Surrogate-model predictions

[ML-estimated r²SCAN+rVV10] monoclinic ScTaO4 (110) covered by cubic HoTl (110) (remark: this method failed a lab check: work of separation): work of separation = 1.85 J/m²
[ML-estimated r²SCAN+rVV10] I4/mmm Ca4As2O(001) on R-3m LiCoO2(10-14): work of separation = 0.96 J/m²
[ML-estimated r²SCAN+rVV10] tetragonal CuGaSe2 (103) covered by cubic Al (111) (remark: this method failed a lab check: work of separation): work of separation = 1.15 J/m²
[ML-estimated r²SCAN+rVV10] Fm-3m Pd(100) on P63/mcm Sc5Si3(10-10): work of separation = 4.62 J/m²